Estimated by a model fitted to DFT

## 4H-carborundum, Feᵢ-Bi_{C} pair
estimated HSE06 results
binding energy (> 0 is attractive) for Bi_{C}⁰ + Feᵢ⁰ → (Bi_{C}-Feᵢ)⁰: 0.65 eV

## HfSiO4 in I41/amd, F on O's site next to interstitial Cl
ML-estimated HSE06 results
binding energy (> 0 is attractive) for E_F at the VBM: -0.33 eV

## alpha-gallium mononitride, Mnᵢ-Cᵢ pair
estimated HSE06 results
remark: shallow levels aren't counted
(+/0) level relative to the valence band maximum: 2.56 eV

## InGaAs2 in P-4m2, Mo migration by the interstitial mechanism, ordered zinc-blende, charge +1
estimated r²SCAN results
migration barrier: 0.66 eV

## tetragonal strontium titanium trioxide, Ni_{Ti}-F_{O} pair
ML-estimated HSE06 results
remark: shallow levels aren't counted
(+/0) level relative to the valence band maximum: 0.88 eV

## indium gallium zinc oxide (InGaZnO₄) in P2/m, S_{O}-Re_{In} pair, ordered alloy structure
estimated HSE06 results
binding energy (> 0 is attractive) for neutral defects: 0.27 eV

## hexagonal La2O3 in P-3m1, Cu on La's site next to a vacancy of La
surrogate HSE06 results
binding energy (> 0 is attractive) for Cu_{La}⁻ + Va_{La}³⁻ → (Cu_{La}-Va_{La})⁴⁻: 0.16 eV

## wurtzite aluminium nitride, Sr_{Al}-Be_{Al} pair
estimated HSE06 results
binding energy (> 0 is attractive) for Be_{Al}⁻ + Sr_{Al}⁰ → (Be_{Al}-Sr_{Al})⁻: 0.86 eV

## beta-gallium sesquioxide, Cuᵢ-Si_{Ga} pair
estimated HSE06 results
remark: shallow levels aren't counted
(2+/0) level's depth below the conduction band minimum: 0.48 eV

## bixbyite In2O3 in Ia-3, S on O's site next to interstitial Cr
surrogate HSE06 results
binding energy (> 0 is attractive) for S_{O}⁰ + Crᵢ²⁺ → (S_{O}-Crᵢ)²⁺: 0.19 eV

## ferroelectric orthorhombic hafnium(IV) oxide, Va_{O}-Se_{O} pair
ML-predicted HSE06 results
remark: shallow levels aren't counted
(2-/3-) level relative to the valence band maximum: 5.81 eV

## zinc blende boron monoarsenide, Siᵢ diffusion, +4 charge state
estimated r²SCAN results
migration barrier: 2.52 eV

## rhombohedral perovskite lanthanum aluminium oxide, vanadium at an interstitial site adjacent to Na at an interstitial site
surrogate HSE06 results
binding energy (> 0 is attractive) for E_F at the VBM: -0.38 eV

## corundum aluminum(III) oxide, Cᵢ diffusion, +2 charge state
ML-r²SCAN results
migration barrier: 2.85 eV

## cubic indium monophosphide in F4̄3m, W_{In}-S_{P} pair
surrogate HSE06 results
remark: shallow levels aren't counted
(2+/+) level relative to the valence band maximum: 0.88 eV

## baddeleyite (zirconium(IV) oxide), As_{Zr}-Al_{Zr} pair
ML-predicted HSE06 results
binding energy (> 0 is attractive) for Al_{Zr}⁰ + As_{Zr}⁺ → (Al_{Zr}-As_{Zr})⁺: 0.47 eV

## β-trisilicon tetranitride in P6₃/m, Kᵢ-P_{Si} pair
ML-HSE06 results
binding energy (> 0 is attractive) for P_{Si}⁻ + Kᵢ⁺ → (P_{Si}-Kᵢ)⁰: 1.64 eV

## α-quartz silicon(IV) oxide in P3₂21, Liᵢ-C_{O} pair
ML-estimated HSE06 results
remark: shallow levels aren't counted
(2+/+) level relative to the valence band maximum: 1.26 eV

## hexagonal boron nitride, Coᵢ diffusion, neutral
ML-estimated r²SCAN results
migration barrier: 0.16 eV

## MgO in Fm-3m, C migration by the interstitial mechanism, rock-salt, charge -2
surrogate HSE06 results
migration barrier: 2.24 eV

## rutile SnO2 in P42/mnm, Ca on Sn's site next to N on O's site
ML-predicted HSE06 results
remark: shallow levels aren't counted
(2+/+) level's depth below the conduction band minimum: 1.56 eV

## elemental silicon-I, Liᵢ-Bi_{Si} pair
ML-predicted HSE06 results
binding energy (> 0 is attractive) for Bi_{Si}⁺ + Liᵢ⁺ → (Bi_{Si}-Liᵢ)²⁺: -0.36 eV

## zinc-blende AlAs in F-43m, vacancy of As next to interstitial H
ML-estimated HSE06 results
binding energy (> 0 is attractive) for Va_{As}⁰ + Hᵢ⁻ → (Va_{As}-Hᵢ)⁻: 1.53 eV

## fluorite-type calcium difluoride, Sᵢ diffusion, -2 charge state
ML-r²SCAN results
migration barrier: 1.02 eV